Tm3CuAg4Ir8 [P2221]; ML-r2SCAN meta-GGA; G: 70 GPa
CuLi6Pd2Pt9Rh [R3m, no. 160]; ML-r2SCAN meta-GGA; G: 69 GPa